Estimates for ideal, clean interfaces

Q: What does ML-predicted r²SCAN+rVV10 give for Ni3Ge(100) deposited on Ag2ZnSnS4(001) (remark: this method failed a lab check: work of separation)?
A: The work of separation W_sep is 3 J/m².

Task: estimate the ML-predicted r²SCAN+rVV10 result for Ta3B2(100) deposited on Ti2GaC(10-10).
Answer: work of separation W_sep 3.28 J/m²

Task: estimate the ML-predicted r²SCAN+rVV10 result for TaSb2(10-1) deposited on NdHg(111).
Answer: work of separation W_sep 2.02 J/m²

Task: estimate the ML-predicted r²SCAN+rVV10 result for Fm-3m PbSe(110) on Pbcn AlTaO4(010).
Answer: work of separation W_sep 0.59 J/m²

Task: estimate the ML-predicted r²SCAN+rVV10 result for Ni(111) on Ga2O3(100) (β-gallia structure) (remark: this method failed a lab check: a work of adhesion's change between two substrates).
Answer: work of separation W_sep 1.25 J/m²

Q: What does ML-predicted r²SCAN+rVV10 give for La(111) on BaO-ended BaZrO3(001) (cubic perovskite structure) (remark: this method failed a lab check: a work of adhesion's change between two substrates)?
A: The work of separation W_sep is 1.09 J/m².

Task: estimate the ML-predicted r²SCAN+rVV10 result for Pt2Si(112) deposited on ScSi(111).
Answer: work of separation W_sep 2.85 J/m²

Task: estimate the ML-predicted r²SCAN+rVV10 result for CuInSe2(110) deposited on KI(100).
Answer: work of separation W_sep 0.25 J/m²

Q: What does ML-predicted r²SCAN+rVV10 give for Hf(0001) on top of ZnO(11−20) (wurtzite type) (remark: this method failed a lab check: a work of adhesion's change between two substrates)?
A: The work of separation W_sep is 3.84 J/m².

Task: estimate the ML-predicted r²SCAN+rVV10 result for Sc2S3(001) deposited on ScNiSb(110).
Answer: work of separation W_sep 1.18 J/m²

Q: What does ML-predicted r²SCAN+rVV10 give for Tl(0001) on top of B-ended MgB2(10−14) (aluminium diboride type) (remark: this method has passed no lab check, and failed one on pairs that react)?
A: The work of separation W_sep is 1.13 J/m².

Q: What does ML-predicted r²SCAN+rVV10 give for WN(10-10) deposited on RbHoSe2(10-11) (remark: this method failed a lab check: work of separation)?
A: The work of separation W_sep is 0.34 J/m².